Estimates, from a fitted model

# ML-estimated work function [eV]; ML-estimated Debye temperature θ_D [K]; ML-estimated melting point T_m [K]
rhombohedral Ag3As0.2Sb0.8S3 (space group R3c) is 5.20 130 753
BeSb2P3 is 4.84 343 1006
CH5N2SnCl3 is 5.00 200 450
lutetium samarium carbide Lu0.6Sm1.4C3 is 2.93 410 2148
Zn3Co3GeTe2O12 is 5.40 354 1286
rhombohedral lanthanum nitride La2N (space group R-3m) is 2.40 245 1746
Sr2Ca9Ge5N6 is 2.66 377 1424
ordered Zr0.5Ti0.5C is 4.14 785 3349
Cs2SeBr6 is 5.08 125 899
chromium hafnium oxide Cr2HfO8 is 6.35 348 1210
Cu8As2P4O23 is 6.37 430 1208
cubic Ca-Zr compound CaZr6 (space group Pm-3m) is 3.51 275 1622
beryllium germanide Be2Ge is 4.52 707 1567
Sr-La-Cu compound Sr3La2Cu7 is 2.77 181 889
zirconium hafnium oxide Zr0.98Hf0.02O2 is 4.70 581 2812
Zn0.9Ga0.1 (space group P63/mmc) is 4.23 317 682
LaPd0.93Te1.3Re0.7 is 3.55 181 1631
KLaYI4Br3 is 4.32 121 831
ZrO1.52Se0.48 is 4.75 452 2257
Cr0.24Te0.76 is 4.88 178 1041
Sc2Ge7 is 4.40 368 1109
bismuth antimonide Bi0.08Sb0.92 is 4.63 190 771
strontium ytterbium boride Sr0.3Yb0.7B6 is 3.14 646 2584
barium dysprosium bismuth selenide BaDyBi2Se6 is 4.81 185 1349
trigonal zirconium hafnium selenide Zr0.6Hf0.4Se2 (space group P-3m1) is 5.32 207 1598
O0.85S0.15 is 6.04 187 159
La0.18Sr0.82B6 is 2.73 814 2756
Mn3ZnO is 4.34 405 1402
praseodymium iridium oxide PrIrO3 is 4.62 368 2012
NbSb2Os is 4.74 273 1696
Zn2Ge is 4.41 321 789
tantalum fluoride TaF2 is 4.69 284 1327